A fitted model's guesses (not simulated directly).

With an ML model of a dielectric-dependent hybrid+SOC, we obtain for the Pb0.5Ba0.5ZrO3–KTaO3 heterointerface, coherently strained to (001)-oriented SrHfO3 (remark: this method failed a lab check) a barrier height for electrons going from the first layer to the second layer of -1.19 eV.

With an ML model of a dielectric-dependent hybrid+SOC, we obtain for the SrSnO3–Y0.5Bi0.5Sc0.25In0.75O3 heterointerface, coherently strained to (001)-oriented LaScO3 (remark: this method failed a lab check) a barrier height for electrons going from the first layer to the second layer of 1.47 eV.

With an ML model of a dielectric-dependent hybrid+SOC, we obtain for the CaSn0.25Zr0.75O3–KTaO3 heterointerface, coherently strained to (001)-oriented SrTiO3 (remark: this method failed a lab check) a barrier height for electrons going from the first layer to the second layer of -2.54 eV.

Calculations on the KNbO3–LaSc0.5Ga0.5O3 heterointerface, coherently strained to (001)-oriented CaZr0.75Ti0.25O3 with an ML model of a dielectric-dependent hybrid+SOC (remark: this method failed a lab check) yield a barrier height for electrons going from the first layer to the second layer of 3.58 eV.

Calculations on the β-Ga1.25Al0.75O3–β-Al0.25In0.5Ga1.25O3 heterointerface, coherently strained to (−201)-oriented β-Ga2O3 with an ML model of a dielectric-dependent hybrid+SOC (remark: this method failed a lab check) yield a barrier height for electrons going from the first layer to the second layer of -0.64 eV.

With an ML model of a dielectric-dependent hybrid+SOC, we obtain for the BaSnO3–Pb0.5Ba0.5TiO3 heterointerface, coherently strained to (001)-oriented LaGaO3 (remark: this method failed a lab check) a barrier height for electrons going from the first layer to the second layer of 0.27 eV.

Calculations on the β-Ga1.75Al0.25O3–β-Al0.75In0.5Ga0.75O3 heterointerface, coherently strained to (010)-oriented β-Al0.5In0.25Ga1.25O3 with an ML model of a dielectric-dependent hybrid+SOC (remark: this method failed a lab check) yield a barrier height for electrons going from the first layer to the second layer of -0.25 eV.

Calculations on the Ca0.5Pb0.5Zr0.75Hf0.25O3–BiSc0.75Al0.25O3 heterointerface, coherently strained to (001)-oriented Ba0.5Pb0.5TiO3 with an ML model of a dielectric-dependent hybrid+SOC (remark: this method failed a lab check) yield a barrier height for electrons going from the first layer to the second layer of -1.15 eV.

Calculations on the KNbO3–PbZrO3 heterointerface, coherently strained to (001)-oriented SrHfO3 with an ML model of a dielectric-dependent hybrid+SOC (remark: this method failed a lab check) yield a barrier height for electrons going from the first layer to the second layer of 1.28 eV.

With an ML model of a dielectric-dependent hybrid+SOC, we obtain for β-Al0.5In0.25Ga1.25O3/β-AlGaO3 on β-AlGaO3(−201) (remark: this method failed a lab check) a barrier height for electrons going from the first layer to the second layer of 0.66 eV.

Calculations on β-Al0.75Ga1.25O3/β-Al1.25In0.5Ga0.25O3 on β-Al0.5Ga1.5O3(010) with an ML model of a dielectric-dependent hybrid+SOC (remark: this method failed a lab check) yield a barrier height for electrons going from the first layer to the second layer of -0.46 eV.

With an ML model of a dielectric-dependent hybrid+SOC, we obtain for the NaSbO3–Pb0.5Ba0.5HfO3 heterointerface, coherently strained to (001)-oriented LSAT (remark: this method failed a lab check) a barrier height for electrons going from the first layer to the second layer of 1.73 eV.